Surrogate-model predictions

wurtzite GaN, N_i interstitial next to a Ni atom at an interstitial site
functional: ML-estimated HSE06
E_B (neutral): 0.95 eV

hexagonal La2O3 (P-3m1), Nb_La-P_La complex
functional: surrogate HSE06
pair binding energy for a Fermi level at mid-gap: 0.42 eV